Estimates for ideal, clean interfaces

| crystal | functional | remark | work of separation [J/m²] |
|---|---|---|---|
| Pm-3n Nb3Ge(111) on P63mc CdSe(10-10) | ML-estimated r²SCAN+rVV10 | this method failed a lab check: work of separation | 1.73 |
| hexagonal Ta$_{3}$AlC$_{2}$(0001) deposited on cubic VRh$_{3}$(100) | ML-estimated r²SCAN+rVV10 | - | 5.99 |